Machine-learning estimates, not calculations

[surrogate HSE06] hafnon (hafnium orthosilicate), As dopant on an O site paired with a B dopant on a Si site (remark: shallow levels aren't counted): transition level above valence band (+5/+4) = 0.04 eV
[estimated HSE06] rutile germanium oxide (P42/mnm), S dopant on an O site paired with a Zn dopant on a Ge site (remark: shallow levels aren't counted): transition level above valence band (+2/0) = 1.44 eV
[ML-estimated HSE06] 4H-carborundum, Au dopant on a Si site paired with Co at an interstitial site (remark: shallow levels aren't counted): transition level above valence band (0/-1) = 1.69 eV
[ML-HSE06] monoclinic gallia, F dopant on an O site paired with Cr at an interstitial site (remark: shallow levels aren't counted): transition level above valence band (+2/+1) = 3.27 eV
[ML-estimated HSE06] alpha-stannous oxide, Mo dopant on a Sn site paired with the O vacancy (remark: shallow levels aren't counted): transition level above valence band (+1/0) = 0.53 eV
[ML-estimated HSE06] zinc-blende SiGe (F-43m), Ag dopant on a Si site paired with a Nb dopant on a Si site, ordered arrangement of the alloy atoms (remark: shallow levels aren't counted): transition level above valence band (-1/-2) = 0.93 eV
[ML-estimated HSE06] disilicon dinitride oxide (Cmc21), O-on-N antisite defect paired with a S dopant on an O site (remark: shallow levels aren't counted): transition level above valence band (+2/+1) = 0.16 eV
[ML-predicted HSE06] rutile titania, Cl dopant on an O site paired with F at an interstitial site (remark: shallow levels aren't counted): transition level above valence band (+3/+2) = 0.63 eV
[ML-HSE06] monoclinic ZrO2 (P21/c), Mo on Zr's site next to interstitial Mn (remark: shallow levels aren't counted): transition level above valence band (+1/0) = 3.61 eV
[surrogate HSE06] beta-trisilicon tetranitride, Be dopant on a Si site paired with Na at an interstitial site (remark: shallow levels aren't counted): transition level above valence band (0/-1) = 0.76 eV
[ML-predicted HSE06] rhombohedral perovskite lanthanum aluminum oxide, W dopant on an Al site paired with the Al vacancy (remark: shallow levels aren't counted): transition level above valence band (-2/-3) = 4.92 eV
[surrogate HSE06] ZrSiO4 (I41/amd), vacancy of Zr next to interstitial Li (remark: shallow levels aren't counted): transition level above valence band (+1/-1) = 1.1 eV
[ML-predicted HSE06] wurtzite GaN (P63mc), Re on Ga's site next to interstitial K (remark: shallow levels aren't counted): transition level above valence band (+2/+1) = 1.99 eV
[ML-predicted HSE06] c-elemental silicon, substitutional O paired with substitutional Pd (remark: shallow levels aren't counted): transition level above valence band (0/-1) = 0.9 eV
[estimated HSE06] hafnium zirconate (Pc), Ca dopant on a Zr site paired with H at an interstitial site, ordered arrangement of the alloy atoms (remark: shallow levels aren't counted): transition level above valence band (+1/-1) = 1.02 eV
[ML-predicted HSE06] indium gallium zinc oxide (P2/m), Be dopant on a Ga site paired with an Y dopant on an In site, ordered arrangement of the alloy atoms (remark: shallow levels aren't counted): transition level above valence band (+1/0) = 0.35 eV
[ML-estimated HSE06] zinc-blende AlAs (F-43m), Cl on As's site next to Cl on As's site (remark: shallow levels aren't counted): transition level above valence band (+1/0) = 1.44 eV
[estimated HSE06] carbon (Fd-3m), substitutional Ag paired with substitutional O (remark: shallow levels aren't counted): transition level above valence band (+1/0) = 1.33 eV
[surrogate HSE06] hexagonal lanthanum(III) oxide (P-3m1), Ca dopant on a La site paired with a Zn dopant on a La site (remark: shallow levels aren't counted): transition level above valence band (+1/0) = 0.79 eV
[surrogate HSE06] α-quartz silicon dioxide, Ge dopant on a Si site paired with Li at an interstitial site (remark: shallow levels aren't counted): transition level above valence band (+1/-1) = 5.45 eV
[estimated HSE06] 2H-aluminium nitride, Y dopant on an Al site paired with Ni at an interstitial site (remark: shallow levels aren't counted): transition level above valence band (+2/+1) = 1.25 eV
[ML-estimated HSE06] bixbyite indium sesquioxide, Ca dopant on an In site paired with a native O interstitial (remark: shallow levels aren't counted): transition level above valence band (0/-1) = 1.66 eV
[ML-HSE06] cubic boron monoarsenide (F-43m), As vacancy paired with K at an interstitial site (remark: shallow levels aren't counted): transition level above valence band (+1/0) = 0.6 eV
[estimated HSE06] cuprite (dicopper oxide), N dopant on an O site paired with a Zr dopant on a Cu site (remark: shallow levels aren't counted): transition level above valence band (+1/0) = 0.13 eV